Surrogate-model predictions

Within ML-DFT-HSE06, a complex of a S dopant on an O site and a vacant Ti site in rutile TiO₂ (#136) is found to have a binding energy (positive if they attract) (S_O(+4) + v_Ti(-4) → S_O–v_Ti(0)) of 2.9 eV.
Within estimated DFT-HSE06, Lu on Hf's site next to Si on Hf's site in HfO2 (Pca21) is found to have a binding energy (positive if they attract) (Lu_Hf(0) + Si_Hf(+1) → Lu_Hf–Si_Hf(+1)) of 0.44 eV.
A complex of the Li interstitial and an O interstitial in monoclinic Ga₂O₃ was studied in ML-predicted DFT-HSE06, where its binding energy (positive if they attract) (Fermi level at mid-gap) equals 0.31 eV.
Within ML-DFT-HSE06, Ba on Zr's site next to Sr on Zr's site in monoclinic ZrO2 (P21/c) is found to have a binding energy (positive if they attract) (Ba_Zr(0) + Sr_Zr(0) → Ba_Zr–Sr_Zr(0)) of 1.54 eV.
Within ML-estimated DFT-HSE06, a complex of a Cl dopant on an As site and the vanadium interstitial in cubic BAs (#216) is found to have a binding energy (positive if they attract) (between neutral defects) of 1.1 eV.
Within ML-predicted DFT-HSE06, a complex of a C dopant on a Si site and a Mg dopant on a Si site in β-Si₃N₄ is found to have a binding energy (positive if they attract) (between neutral defects) of 1.6 eV.
Within ML-DFT-HSE06, a complex of a vacant O site and the Cu interstitial in rutile GeO₂ (#136) is found to have a binding energy (positive if they attract) (v_O(+2) + Cu_i(+1) → v_O–Cu_i(+3)) of 0.03 eV.
Within surrogate DFT-HSE06, a complex of a La dopant on a Mo site and a vacant S site in molybdenite (MoS₂) (#194) is found to have a binding energy (positive if they attract) (La_Mo(+1) + v_S(0) → La_Mo–v_S(+1)) of 1.41 eV.
A complex of a Ba dopant on a Ga site and a Na dopant on an In site in CuAu-I ordered In₀.₅Ga₀.₅As (chemically ordered alloy) was studied in estimated DFT-HSE06, where its binding energy (positive if they attract) (between neutral defects) equals 0.96 eV.
Within surrogate DFT-HSE06, a complex of substitutional N and substitutional Si in diamond (C) is found to have a binding energy (positive if they attract) (N_C(+1) + Si_C(0) → N_C–Si_C(+1)) of 1.14 eV.
A complex of a F dopant on a C site and the Mn interstitial in 4H-SiC was studied in ML-predicted DFT-HSE06, where its binding energy (positive if they attract) (between neutral defects) equals 2.58 eV.
A complex of a F dopant on a S site and a Se dopant on a S site in tungstenite (WS₂) (#194) was studied in ML-predicted DFT-HSE06, where its binding energy (positive if they attract) (F_S(-1) + Se_S(0) → F_S–Se_S(-1)) equals 0.17 eV.